Estimates for ideal, clean interfaces

[ML-r2SCAN+rVV10] Er(0001) on top of Mo2C(111): work of separation = 3.84 J/m²